- TiCuGe (space group Pnma), (112) surface: ML-PBEsol workfunction 4.58 eV
- NiSn6As2Au5 (space group Im-3m), (110) surface: ML-r2SCAN+rVV10 workfunction 4.49 eV
- Hf3Rh3GaSn2 (space group Imm2), (010) slab: ML-r2SCAN workfunction 4.15 eV
- Ni3SbRh8 (space group Pm-3m), (110) surface: ML-r2SCAN workfunction 4.60 eV
- FeBi3Au6 (space group P6_322), (0001) slab: ML-r2SCAN workfunction 4.24 eV
- CaMg3Ni (space group Cmmm), (100) slab: ML-r2SCAN workfunction 3.21 eV
- P5GaSn2 (space group I4/mcm), (101) surface: ML-r2SCAN workfunction 4.75 eV
- ZrCr6Si6 (space group P6/mmm), (11-20) surface: ML-r2SCAN workfunction 4.14 eV